Properties predicted by machine learning:

* LiMo2B2 (P4/mbm): ML-r²SCAN reflectance at a wavelength of 633 nm 50.7 %
* BInSeO₆ (P3̄1c): ML-r²SCAN cv at 298 K 0.475 kJ/(kg K)